These calculated values have been blurred a little, so none is exact

Y2O3 (Ia-3), S migration by the vacancy mechanism, bixbyite, on O's site, paired with a vacancy of O, charge 0 by approximate r²SCAN (remark: At the highest saddle the closed shell isn't the lowest electronic state) -> migration barrier (in all three dimensions) 2.37 eV
rock-salt MgO (No. 225), sulfur–vacancy pair moving on the oxygen sublattice, net charge 0 by approximate r²SCAN -> migration barrier (in all three dimensions) 4.85 eV
BN (F-43m), Zn migration by the interstitial mechanism, zinc-blende, charge +2 by approximate HSE06 -> migration barrier (in all three dimensions) 1.11 eV
wurtzite ZnO (No. 186), manganese hopping between interstitial positions, doubly positive, unpaired electrons: 5 by approximate r²SCAN -> migration barrier (in all three dimensions) 0.19 eV
wurtzite GaN (No. 186), phosphorus hopping between interstitial positions, singly negative by approximate HSE06 (remark: In r2SCAN a form with the displaced host atom further from the guest, or the host further rearranged, lies up to 0.5 eV below the lowest compact form) -> migration barrier (within the (0 0 1) plane) 1.53 eV
θ-Al₂O₃ (No. 12), germanium–vacancy pair moving on the aluminum sublattice, doubly negative by approximate r²SCAN -> migration barrier (along [0 1 0]) 3.27 eV
polar orthorhombic HfO₂ (No. 29), nitrogen hopping between interstitial positions, triply negative by approximate r²SCAN (remark: r2SCAN's barrier changed by -0.35 eV from the smaller supercell to the larger, so it may not be converged in the cell's size) -> migration barrier (along [0 0 1]) 1.48 eV
InGaZnO4 (P2/m), H migration by the interstitial mechanism, ordered crystalline, charge +1 by approximate HSE06 -> migration barrier (along [0 1 0]) 0.04 eV
zinc-blende GaAs (No. 216), sodium hopping between interstitial positions, singly positive by approximate r²SCAN -> migration barrier (in all three dimensions) 1.09 eV
bulk 2H-WSe₂ (No. 194), ruthenium hopping between interstitial positions, net charge 0, unpaired electrons: 2 by approximate r²SCAN -> migration barrier (within the (0 0 1) plane) 0.85 eV
3C-SiC (No. 216), phosphorus–vacancy pair moving on the silicon sublattice, net charge 0, unpaired electrons: 1 by approximate HSE06 -> migration barrier (in all three dimensions) 5.27 eV
fcc Pt (No. 225), copper–vacancy pair moving on the platinum sublattice by approximate r²SCAN -> migration barrier (in all three dimensions) 1.47 eV